an ML model of a learned potential predicts that amorphous Ga7As17Se58S18 has a ρ$_{mass}$ of 3.9 g/cm3.
an ML model of a learned potential predicts that non-crystalline Ta$_{0.79}$Sc$_{0.21}$O$_{1.217}$N$_{0.715}$ has a ρ$_{mass}$ of 6.1 g/cm3.
an ML model of a learned potential predicts that amorphous Si79Ta21 oxynitride with 27% N has a ρ$_{mass}$ of 3.7 g/cm3.
an ML model of a learned potential gives amorphous Si65Sc20Al15 oxynitride with 19% N a ρ$_{mass}$ of 2.7 g/cm3.
an ML model of a learned potential predicts that non-crystalline Ge$_{20}$Si$_{11}$Sb$_{20}$Te$_{38}$S$_{11}$ has a ρ$_{mass}$ of 4.8 g/cm3.
an ML model of a learned potential gives non-crystalline Si$_{0.89}$Sc$_{0.11}$O$_{1.667}$N$_{0.185}$ a ρ$_{mass}$ of 2.4 g/cm3.
an ML model of a learned potential gives amorphous Si48Mg30Sc22 oxynitride with 21% N a ρ$_{mass}$ of 3.0 g/cm3.
an ML model of a learned potential gives non-crystalline Si$_{0.66}$Al$_{0.2}$Y$_{0.14}$O$_{1.331}$N$_{0.333}$ a ρ$_{mass}$ of 3.0 g/cm3.